Approximate values from a learned model for materials that may not exist (not first-principles results).

Calculations on the gallium–mercury anti-site defect pair in Hg4Ga12MgP12Se5 (R-3m, no. 166) (charge: 0) with ML-r2SCAN+rVV10 yield a formation energy of a pair of neighbouring anti-site defects of 0.31 eV.
With ML-DFT-r2SCAN, we obtain for the germanium–scandium anti-site defect pair in Sc4GeSe (C2/c, no. 15) (charge: 0) a formation energy of a pair of neighbouring anti-site defects of 3.40 eV.
Calculations on the indium–yttrium anti-site defect pair in InY7O12 (C2/c, no. 15) (charge: 0) with ML-DFT-r2SCAN yield a formation energy of a pair of neighbouring anti-site defects of 0.22 eV.
With ML-DFT-r2SCAN, we obtain for the palladium–indium anti-site defect pair in Pd2In (P63/mmc, no. 194) (charge: 0) a formation energy of a pair of neighbouring anti-site defects of 1.46 eV.
Calculations on the gallium–cadmium anti-site defect pair in Ga6Cd2Sb2O15 (Pna21, no. 33) (charge: 0) with ML-DFT-r2SCAN yield a formation energy of a pair of neighbouring anti-site defects of 1.13 eV.
With ML-DFT-r2SCAN, we obtain for the gallium–vanadium anti-site defect pair in GaV2 (P63/mmc, no. 194) (charge: 0) a formation energy of a pair of neighbouring anti-site defects of 1.43 eV.
Calculations on the gallium–strontium anti-site defect pair in Ga2Sr3P4 (C2/c, no. 15) (charge: 0) with ML-r2SCAN+rVV10 yield a formation energy of a pair of neighbouring anti-site defects of 3.29 eV.
Calculations on the nickel–platinum anti-site defect pair in PtNi (P4/mmm, no. 123) (charge: 0) with ML-DFT-r2SCAN yield a formation energy of a pair of neighbouring anti-site defects of 0.53 eV.
Calculations on the sodium–vanadium anti-site defect pair in cryolite-type sodium hexafluorovanadate(III) (charge: 0) with ML-r2SCAN+U yield a formation energy of a pair of neighbouring anti-site defects of 1.82 eV.
With ML-DFT-r2SCAN, we obtain for the silver–cadmium anti-site defect pair in SnCdAg2S4 (I-4, no. 82) (charge: 0) a formation energy of a pair of neighbouring anti-site defects of 0.27 eV.
With ML-DFT-r2SCAN, we obtain for the lithium–rhodium anti-site defect pair in lithium hexafluororhodate(IV) (P42/mnm, no. 136) (charge: 0) a formation energy of a pair of neighbouring anti-site defects of 3.31 eV.
With ML-DFT-r2SCAN, we obtain for the carbon–zinc anti-site defect pair in ZnYC (P63/mmc, no. 194) (charge: 0) a formation energy of a pair of neighbouring anti-site defects of 2.69 eV.